formula, symmetry, method, result
Nb3GaNiIr5, #123, ML-DFT-r2SCAN, plasma energy 4.46 eV
Ca3PdPt, P21/c, ML-DFT-r2SCAN, plasma energy 2.40 eV
TaNb6Ir, Cmmm, "ML-r2SCAN, from the Fermi surface", average unscreened plasma frequency 5.85 eV
BaCuSn2S4, #63, ML-DFT-r2SCAN, plasma energy 2.20 eV
La4PtAg3, #25, ML-DFT-r2SCAN, plasma energy 3.39 eV
SrAgAl2Si, #44, ML-DFT-r2SCAN, plasma energy 4.11 eV
BaSrCuAl, R3m, ML-r2SCAN+rVV10, plasma energy 2.79 eV
Ba4Pd2Ag5, #10, ML-DFT-r2SCAN, plasma energy 2.99 eV